tetragonal NiCu$_{2}$Ge (I$\bar{4}$m2, no. 119)
functional: ML-r2SCAN
second-order elastic constant C$_{66}$: 65.8 GPa

triclinic BeMg$_{2}$Si$_{2}$ (P$\bar{1}$, no. 2)
functional: ML-r2SCAN
second-order elastic constant C$_{66}$: 36.7 GPa

tetragonal MnCoTa$_{4}$ (P4/mmm, no. 123)
functional: ML-r2SCAN
second-order elastic constant C$_{66}$: 82.5 GPa

Mg4InN5 (P4/mmm)
functional: ML-r2SCAN
second-order elastic constant C$_{66}$: 121.9 GPa

tetragonal BaSc$_{2}$CBi (P4/mmm, no. 123)
functional: ML-r2SCAN
second-order elastic constant C$_{66}$: 50.3 GPa

BeZnGe2As4 (I-42m)
functional: ML-r2SCAN
second-order elastic constant C$_{66}$: 60.6 GPa

triclinic Zr$_{6}$O$_{13}$H$_{2}$ (P$\bar{1}$, no. 2)
functional: ML-r2SCAN
second-order elastic constant C$_{66}$: 65.9 GPa

Co5Ir(PO4)6 (P1)
functional: ML-r2SCAN+U
second-order elastic constant C$_{66}$: 45.6 GPa

Y12Al2Co18Ge3 (P-42m)
functional: ML-r2SCAN
second-order elastic constant C$_{66}$: 48.7 GPa

tetragonal Mn$_{2}$AgAsS$_{4}$ (I$\bar{4}$2m, no. 121)
functional: ML-r2SCAN
second-order elastic constant C$_{66}$: 15.0 GPa

monoclinic AuSiTe (C2/m, no. 12)
functional: ML-r2SCAN+rVV10
second-order elastic constant C$_{66}$: 14.4 GPa

monoclinic TiFe$_{6}$Co$_{8}$Si$_{6}$Mo (P2, no. 3)
functional: ML-r2SCAN
second-order elastic constant C$_{66}$: 111.5 GPa

monoclinic CaBaP$_{4}$ (Pc, no. 7)
functional: ML-r2SCAN
second-order elastic constant C$_{66}$: 27.5 GPa

orthorhombic Al$_{2}$ZnAu (Cmcm, no. 63)
functional: ML-r2SCAN
second-order elastic constant C$_{66}$: 31.1 GPa

monoclinic Pt$_{5}$RhAl$_{6}$ (P2/m, no. 10)
functional: ML-r2SCAN
second-order elastic constant C$_{66}$: 82.1 GPa

tetragonal Zn$_{2}$La$_{4}$MnZr (P4/mmm, no. 123)
functional: ML-r2SCAN
second-order elastic constant C$_{66}$: 24.5 GPa